Q: What does ML-r2SCAN give for Sc8Zn6InN13 [P21]?
A: The ΔEf is -1.19 eV per atom.

Q: What does ML-DD-r2SCANH with spin-orbit coupling give for Ba2Cd3GeAu2S8 [P-1]?
A: The estimated E_gap is 2.85 eV.